Estimated by a model fitted to DFT

At the estimated r2SCAN+rVV10 level, HfIr3 (111) with a HfMo2 (111) overlayer shows a work of separation of 5.9 J/m². At the estimated r2SCAN+rVV10 level, LuMg (110) with a δ-NbN (100) overlayer shows a work of separation of 2.8 J/m². According to estimated r2SCAN+rVV10, Cu2ZnGeSe4 (001) with a tetragonal ZrO2 (001) overlayer has a work of separation of 0.4 J/m². At the estimated r2SCAN+rVV10 level, Ag (110) with an YMg (100) overlayer shows a work of separation of 2.5 J/m². According to estimated r2SCAN+rVV10, Pd(001) on ZrO2(111) (baddeleyite structure) (remark: this method failed a lab check: a work of adhesion's change between two substrates) has a work of separation of 1.3 J/m². At the estimated r2SCAN+rVV10 level, rhombohedral MoS2 (0001) with a Hf5Si3 (10-10) overlayer (remark: this method failed a lab check: work of separation) shows a work of separation of 2 J/m². According to estimated r2SCAN+rVV10, Na2S5 (110) with an AlInAs2 (112) [zincblende (110)] overlayer has a work of separation of 0.5 J/m². At the estimated r2SCAN+rVV10 level, the interface between Ce (001) and ζ-Fe2N-structured Mo2C (111) (remark: this method has passed no lab check, and failed one on pairs that react) shows a work of separation of 3.7 J/m². At the estimated r2SCAN+rVV10 level, Rb2P3 (111) with a PdCoO2 (01-12) overlayer (remark: this method failed a lab check: work of separation) shows a work of separation of 0.8 J/m². According to estimated r2SCAN+rVV10, the interface between AgMg (110) and YB-terminated aluminium diboride-structured YB2 (11−21) (remark: this method has passed no lab check, and failed one on pairs that react) has a work of separation of 1.9 J/m². According to estimated r2SCAN+rVV10, LiPb (11-20) with an IrO2 (110) overlayer has a work of separation of 2.3 J/m². At the estimated r2SCAN+rVV10 level, CuGaO2 (01-12) with a hexagonal C (0001) overlayer (remark: this method failed a lab check: work of separation) shows a work of separation of 0.4 J/m². At the estimated r2SCAN+rVV10 level, Fe (110) with a VB2 (10-12) overlayer shows a work of separation of 4.5 J/m². According to estimated r2SCAN+rVV10, the interface between La (001) and CuAl2-structured Ta2Si (112) (remark: this method has passed no lab check, and failed one on pairs that react) has a work of separation of 2.8 J/m². According to estimated r2SCAN+rVV10, KLuS2 (0001) with a Ca3SiO (110) overlayer has a work of separation of 0.9 J/m². At the estimated r2SCAN+rVV10 level, R-3m Bi(0001) on P-3m1 Co2AlSi2(0001) shows a work of separation of 0.6 J/m². According to estimated r2SCAN+rVV10, Pm-3m MgAu(100) on P63/mmc RhTe(10-11) has a work of separation of 2.3 J/m². According to estimated r2SCAN+rVV10, InF3 (0001) with an Ag3Sn (100) overlayer (remark: this method failed a lab check: work of separation) has a work of separation of 0.5 J/m². According to estimated r2SCAN+rVV10, OsSb2 (110) with a RuO2 (110) overlayer (remark: this method failed a lab check: work of separation) has a work of separation of 1.2 J/m². At the estimated r2SCAN+rVV10 level, CdCN2 (11-20) with a PrPt2 (100) overlayer (remark: this method failed a lab check: work of separation) shows a work of separation of 1.8 J/m². According to estimated r2SCAN+rVV10, ZnAl2Se4 (100) with a Ti2InN (0001) overlayer (remark: this method failed a lab check: work of separation) has a work of separation of 2.1 J/m². At the estimated r2SCAN+rVV10 level, I4/mcm Zr2Si(211) on Pm-3m MgAu(110) shows a work of separation of 2.4 J/m². At the estimated r2SCAN+rVV10 level, NbC (100) with a Ta3B2 (100) overlayer shows a work of separation of 4.5 J/m². According to estimated r2SCAN+rVV10, BaSnO3 (110) with a Fe3Al (110) overlayer (remark: this method failed a lab check: work of separation) has a work of separation of 2.7 J/m². According to estimated r2SCAN+rVV10, Fm-3m Al(111) on Pm-3m KMnF3(111) (remark: this method failed a lab check: work of separation) has a work of separation of 1.1 J/m². At the estimated r2SCAN+rVV10 level, Ta (110) with a Ru4Si3 (001) overlayer shows a work of separation of 5.2 J/m². At the estimated r2SCAN+rVV10 level, NbAu2 (10-10) with a HoRh (111) overlayer shows a work of separation of 4.1 J/m². According to estimated r2SCAN+rVV10, the interface between Al3Sc (111) and SiO2 (100) (rutile type) (remark: this method failed a lab check: a work of adhesion's change between two substrates) has a work of separation of 0.4 J/m². According to estimated r2SCAN+rVV10, ScRh3 (110) with a Pt2B (0001) overlayer has a work of separation of 3.7 J/m². At the estimated r2SCAN+rVV10 level, Cu3TaTe4 (100) with a SrS (100) overlayer shows a work of separation of 0.7 J/m². According to estimated r2SCAN+rVV10, orthorhombic CsPbBr3 (010) with a ScRh3 (110) overlayer (remark: this method failed a lab check: work of separation) has a work of separation of 1.8 J/m². According to estimated r2SCAN+rVV10, BeO (10-10) with a TiIr3 (100) overlayer (remark: this method failed a lab check: work of separation) has a work of separation of 1.6 J/m².